In0.3125Ga0.6875As0.25P0.75/AlAs0.625P0.375 on InP(001)
functional: ML-HSE06 + spin-orbit coupling
remark: this method failed a lab check
electron barrier from the first layer into the second: 0.04 eV

In0.375Al0.625As0.6875Sb0.3125–In0.4375Al0.5625As0.1875Sb0.8125 heterointerface, coherently strained to (110)-oriented InAs
functional: ML-HSE06 + spin-orbit coupling
remark: this method failed a lab check
electron barrier from the first layer into the second: 0.44 eV

GaP0.125As0.875–Ga0.875In0.125As heterointerface, coherently strained to (110)-oriented GaAs
functional: ML-HSE06 + spin-orbit coupling
remark: this method failed a lab check
electron barrier from the first layer into the second: -0.15 eV

InAs0.8125P0.1875/In0.8125Al0.1875As0.0625P0.9375 on InAs(001)
functional: ML-HSE06 + spin-orbit coupling
remark: this method failed a lab check
electron barrier from the first layer into the second: 0.56 eV

In0.0625Al0.125Ga0.8125N–Ga0.8125Al0.1875N heterointerface, coherently strained to (0001)-oriented GaN
functional: ML-HSE06 + spin-orbit coupling
remark: this method failed a lab check
electron barrier from the first layer into the second: 0.25 eV

GaP0.0625As0.9375–In0.5625Al0.3125Ga0.125P heterointerface, coherently strained to (001)-oriented InP
functional: ML-HSE06 + spin-orbit coupling
remark: this method failed a lab check
electron barrier from the first layer into the second: 0.48 eV

In0.75Ga0.25As0.375P0.625–Ga0.4375In0.5625As heterointerface, coherently strained to (110)-oriented ZnSe
functional: ML-HSE06 + spin-orbit coupling
remark: this method failed a lab check
electron barrier from the first layer into the second: -0.16 eV

Al0.8125In0.1875As–aluminum arsenide heterointerface, coherently strained to (001)-oriented In0.125Ga0.875As
functional: ML-HSE06 + spin-orbit coupling
remark: this method failed a lab check
electron barrier from the first layer into the second: -0.12 eV

GaP0.0625As0.9375–Al0.75In0.25As heterointerface, coherently strained to (001)-oriented AlAs
functional: ML-HSE06 + spin-orbit coupling
remark: this method failed a lab check
electron barrier from the first layer into the second: 0.18 eV

germanium–Al0.3125Ga0.6875As0.625P0.375 heterointerface, coherently strained to (001)-oriented Si0.75Ge0.25
functional: ML-HSE06 + spin-orbit coupling
remark: this method failed a lab check
electron barrier from the first layer into the second: 0.06 eV

Ga0.6875In0.3125N–Ga0.8125Al0.1875N heterointerface, coherently strained to (0001)-oriented GaN
functional: ML-HSE06 + spin-orbit coupling
remark: this method failed a lab check
electron barrier from the first layer into the second: 1.05 eV

GaP0.875Sb0.125/Al0.625Ga0.375As0.5Sb0.5 on GaSb(001)
functional: ML-HSE06 + spin-orbit coupling
remark: this method failed a lab check
electron barrier from the first layer into the second: 0.74 eV

Ga0.8125In0.1875As–GaSb0.375As0.625 heterointerface, coherently strained to (001)-oriented AlSb
functional: ML-HSE06 + spin-orbit coupling
remark: this method failed a lab check
electron barrier from the first layer into the second: 0.25 eV

Ga0.4375In0.5625As–Al0.875In0.125As heterointerface, coherently strained to (001)-oriented GaAs
functional: ML-HSE06 + spin-orbit coupling
remark: this method failed a lab check
electron barrier from the first layer into the second: 0.58 eV

In0.75Al0.25As0.8125P0.1875–Al0.9375In0.0625As heterointerface, coherently strained to (110)-oriented Ge
functional: ML-HSE06 + spin-orbit coupling
remark: this method failed a lab check
electron barrier from the first layer into the second: 0.29 eV

InP0.75As0.25–Al0.8125In0.1875As heterointerface, coherently strained to (001)-oriented Si0.1875Ge0.8125
functional: ML-HSE06 + spin-orbit coupling
remark: this method failed a lab check
electron barrier from the first layer into the second: 0.45 eV

Ge0.25Si0.75–Ge0.875Si0.125 heterointerface, coherently strained to (001)-oriented Ge
functional: ML-HSE06 + spin-orbit coupling
remark: this method failed a lab check
electron barrier from the first layer into the second: 0.60 eV

GaSb0.9375As0.0625–Al0.1875Ga0.8125As0.25Sb0.75 heterointerface, coherently strained to (110)-oriented InP
functional: ML-HSE06 + spin-orbit coupling
remark: this method failed a lab check
electron barrier from the first layer into the second: 0.05 eV

In0.9375Ga0.0625P/GaP0.5625Sb0.4375 on GaAs(001)
functional: ML-HSE06 + spin-orbit coupling
remark: this method failed a lab check
electron barrier from the first layer into the second: 0.51 eV

germanium–Hg0.25Zn0.5Cd0.25S heterointerface, coherently strained to (001)-oriented InAs
functional: ML-HSE06 + spin-orbit coupling
remark: this method failed a lab check
electron barrier from the first layer into the second: 0.09 eV

GaAs/Al0.625Ga0.375As0.8125Sb0.1875 on InP(001)
functional: ML-HSE06 + spin-orbit coupling
remark: this method failed a lab check
electron barrier from the first layer into the second: 0.58 eV

gallium arsenide–Ga0.6875Al0.3125P heterointerface, coherently strained to (001)-oriented GaP
functional: ML-HSE06 + spin-orbit coupling
remark: this method failed a lab check
electron barrier from the first layer into the second: -0.11 eV

InSb0.0625As0.9375–GaSb0.9375As0.0625 heterointerface, coherently strained to (001)-oriented InP
functional: ML-HSE06 + spin-orbit coupling
remark: this method failed a lab check
electron barrier from the first layer into the second: 1.00 eV

GaAs0.3125P0.6875/GaP on Ge(110)
functional: ML-HSE06 + spin-orbit coupling
remark: this method failed a lab check
electron barrier from the first layer into the second: -0.06 eV